Properties predicted by machine learning for possibly hypothetical materials.

Compound, Space group, System, Method, Remark, Result
antimony telluride monolayer supported on antimony(0001), -, -, ML-r2SCAN+rVV10 with HSE06 band edges, this method failed a lab check, electron Schottky barrier -0.22 eV
Y3MgN, R-3c, (11-20) surface, ML-r2SCAN, -, specific surface energy 1.22 J/m^2
B6 Mo8 Si3 Ta4, "P6₃mc, hexagonal", (101̄0) facet, ML-r2SCAN, -, work function φ 4.55 eV
Ga4Fe15Ir2Rh3, P2/m, -, ML-r2SCAN, -, estimated band gap Eg 0.00 eV